README: all listed values are machine-learned estimates of what the stated method would give and should not be cited as calculations or measurements. Some random noise has been added.

In the surrogate HSE06 description of a bromine–magnesium defect pair (Br_{O}–Mg_{Si}) in alpha-quartz SiO2, the complex binding energy (neutral pair from neutral constituents, isolated defects minus complex) is about 7.3 eV.
Estimated segregation energy (energy change on moving the dopant from inside the semiconductor to its most stable interface site) for F at an interstitial site at the interface of AuZn (relaxed from COD 1510322) on Si(110) (remark: an idealized interface) (surrogate r²SCAN): -1.3 eV.
With exchange and correlation described by surrogate HSE06, the total cluster binding energy for a monovacancy with two P and one S substituted in its first shell in diamond-cubic Ge (remark: all defects neutral) is 5.1 eV.
In the surrogate HSE06 description of the Cu_Ge-Zr_i complex in α-quartz germania, the binding energy (positive if they attract) (between neutral defects) is about 6.8 eV.
The predicted pair binding energy (neutral defects, energy released on pairing) for the Sr$_{Cu}$-Co$_{Cu}$ associate in cuprite Cu$_{2}$O, using surrogate HSE06, is 0.81 eV.
When the Ru2Si/SiGe(001) interface with an extra Au atom between lattice sites (remark: an idealized interface) is treated with surrogate r²SCAN, the bulk-to-interface transfer energy (dopant energy at the best interface site minus that in the semiconductor) is -2.1 eV.
Our surrogate r²SCAN estimate of the segregation energy (final minus initial energy as the dopant leaves the semiconductor interior for the best interface site) for substitutional Mg on the Si site at an interface site in the CaSi/SiGe(001) stack (remark: an idealized interface) is about -1.36 eV.
Density functional theory with surrogate HSE06 puts the complex binding energy for neutral pair from neutral constituents (positive = bound) for the (Sc_Si + Co_Si) complex in Si-I at 1.6 eV.
With exchange and correlation described by surrogate r²SCAN, the relaxed separation work (lower of the values for leaving the impurity on the film or on the substrate) for the Fe(110)/Sc2O3(110) stack with Cl impurities at 7.3e14 cm⁻² between the layers (remark: not checked against measurements) is about 0.2 J/m2.
The relaxed work of separation (cost per unit area of detaching the film, with the impurity on the more favourable face) obtained with surrogate r²SCAN for the interface between V(110) and V-terminated V2AlC(0001) containing 0.33 ML of O (remark: not checked against measurements) is 4.4 J/m2.
Turning to Fe in an interstitial position paired with a H-on-Ge substitution (Fe_i–H_Ge) in zinc-blende Si0.5Ge0.5 (F-43m, ordered alloy), the surrogate HSE06 binding energy (positive if they attract) (between neutral defects) amounts to 3.26 eV.
In this work, the total binding energy for a vacancy with one Mg and one S on neighbouring lattice sites in diamond cubic Si (Fd-3m) (remark: all defects neutral) at the surrogate HSE06 level is about 5.06 eV.
We consider a Pd–Si defect pair (Pd_i–Si_As) in CuAu-I ordered In0.5Ga0.5As (long-range-ordered alloy), for which the surrogate HSE06 association energy for neutral defects (isolated defects minus complex) is 0.98 eV.
In this work, the segregation energy (final minus initial energy as the dopant leaves the semiconductor interior for the best interface site) for a substitutional Bi atom located at the Si(001)/Zr5Ge3 boundary (remark: an idealized interface) at the surrogate r²SCAN level is -1.5 eV.
For the relaxed adhesion energy (work per area to split the interface, minimized over which surface keeps the impurity) for the TiAl(101)/baddeleyite-type HfO2(111) interface after the addition of S at 0.50 monolayer coverage (remark: not checked against measurements), the surrogate r²SCAN value is 0.3 J/m2.
